According to ML-DFT (r2SCAN), Pd in Mo at 500 K has a free energy of segregation to grain boundaries of -1.19 eV.